Q: What does ML-r2SCAN meta-GGA give for a neutral vacancy on the oxygen sublattice in CoP2O6 (C2/c) (O-rich growth conditions)?
A: The defect formation energy is 4.10 eV.

Q: What does ML-r2SCAN meta-GGA give for a neutral vacancy on the copper sublattice in SnCdCu2OS3 (Cm) (Cu-rich growth conditions)?
A: The defect formation energy is 0.53 eV.

Q: What does ML-r2SCAN meta-GGA give for a neutral vacancy on the iridium sublattice in Pt2NiIr (P4/mmm) (Ir-rich growth conditions)?
A: The defect formation energy is 0.81 eV.

Task: estimate the ML-r2SCAN meta-GGA result for a neutral O vacancy in Ca3MnO4 (Pmn21) (O-rich).
Answer: defect formation energy 6.06 eV